Properties predicted by machine learning for real and hypothetical materials (not calculations):

FeCoCu2O4 in Cmmm; ML-r2SCAN; effective mass (holes): 2.53 m_0
monoclinic C₈H₇O₂TlTe in P2₁, no. 4; ML-r2SCAN+rVV10; effective mass (holes): 2.92 m_0